1. Co3TeO8 [P1]: ML-r²SCAN+U shifted to the HSE06 gap optical birefringence (λ → ∞) 0.4
2. V6Co2Cu7O21 [P-1]: ML-r²SCAN+U shifted to the HSE06 gap optical birefringence (λ → ∞) 0.22
3. Cs5SiAs3 [Pnma]: ML-r²SCAN+rVV10 shifted to the HSE06 gap optical birefringence (λ → ∞) 0.4
4. ordered Cs1.5Li0.5TcO4 [C2/m]: ML-r²SCAN shifted to the HSE06 gap optical birefringence (λ → ∞) 0.07
5. RaTiMn2Br7Cl [C2/m]: ML-r²SCAN+rVV10 shifted to the HSE06 gap optical birefringence (λ → ∞) 0.04
6. Tl4Mg3F10 [I4/mmm]: ML-r²SCAN shifted to the HSE06 gap optical birefringence (λ → ∞) 0.010
7. DyAl2PBr6 [P2/c]: ML-r²SCAN+rVV10 shifted to the HSE06 gap optical birefringence (λ → ∞) 0.05
8. Fr2Be2ZnCd2Te6 [Fdd2]: ML-r²SCAN+rVV10 shifted to the HSE06 gap optical birefringence (λ → ∞) 0.07
9. Rb6U2W4O21 [P-1]: ML-r²SCAN shifted to the HSE06 gap + SOC optical birefringence (λ → ∞) 0.06
10. Cs3GdF6 [C2/m]: ML-r²SCAN+U shifted to the HSE06 gap optical birefringence (λ → ∞) 0.003
11. Ag3CrF6 [C2/m]: ML-r²SCAN shifted to the HSE06 gap optical birefringence (λ → ∞) 0.03
12. Na2LiLu3Se6 [C2/m]: ML-r²SCAN+rVV10 shifted to the HSE06 gap optical birefringence (λ → ∞) 0.09
13. C28H22N2O18Sm2 [P-1]: ML-r²SCAN+rVV10 shifted to the HSE06 gap optical birefringence (λ → ∞) 0.3
14. GaIrS [Pmn2_1]: ML-r²SCAN shifted to the HSE06 gap optical birefringence (λ → ∞) 0.3
15. Na7Ca2CuN4 [Imm2]: ML-r²SCAN shifted to the HSE06 gap optical birefringence (λ → ∞) 0.19
16. Sr3Lu10GeSe20 [C2/m]: ML-r²SCAN shifted to the HSE06 gap optical birefringence (λ → ∞) 0.06
17. SrSn(BO3)2 [R-3]: ML-r²SCAN shifted to the HSE06 gap optical birefringence (λ → ∞) 0.07
18. Cs8PdI6 [Pmmn]: ML-r²SCAN+rVV10 shifted to the HSE06 gap optical birefringence (λ → ∞) 0.03
19. Fr4TlF5 [I4/m]: ML-r²SCAN shifted to the HSE06 gap + SOC optical birefringence (λ → ∞) 0.006
20. BaMg2WN4 [P-1]: ML-r²SCAN shifted to the HSE06 gap optical birefringence (λ → ∞) 0.04
21. HgTeSe2S [P-1]: ML-r²SCAN+rVV10 shifted to the HSE06 gap optical birefringence (λ → ∞) 0.6
22. C24H40CoN2Si2 [P-1]: ML-r²SCAN+rVV10 shifted to the HSE06 gap optical birefringence (λ → ∞) 0.10
23. Cs4PuO4 [I4/m]: ML-r²SCAN shifted to the HSE06 gap optical birefringence (λ → ∞) 0.09
24. C8H8Cl2F4O2Re [C2/c]: ML-r²SCAN+rVV10 shifted to the HSE06 gap optical birefringence (λ → ∞) 0.13
25. BaSe [P63/mmc]: ML-r²SCAN+rVV10 shifted to the HSE06 gap optical birefringence (λ → ∞) 0.05
26. YBiSSe2 [P4/nmm]: ML-r²SCAN+rVV10 shifted to the HSE06 gap optical birefringence (λ → ∞) 0.9
27. ordered Hf0.5Ti0.5ScSbO6 [P1]: ML-r²SCAN shifted to the HSE06 gap optical birefringence (λ → ∞) 0.08
28. CaMg2Br6 [C2/m]: ML-r²SCAN+rVV10 shifted to the HSE06 gap optical birefringence (λ → ∞) 0.025
29. SrGeN2 [Cmce]: ML-r²SCAN shifted to the HSE06 gap optical birefringence (λ → ∞) 0.06
30. BiPaS4 [P2]: ML-r²SCAN+rVV10 shifted to the HSE06 gap optical birefringence (λ → ∞) 0.26
31. LiAuSiS3 [C2/m]: ML-r²SCAN+rVV10 shifted to the HSE06 gap optical birefringence (λ → ∞) 0.19
32. Ag12Mo4O17 [P-4]: ML-r²SCAN+U shifted to the HSE06 gap optical birefringence (λ → ∞) 0.026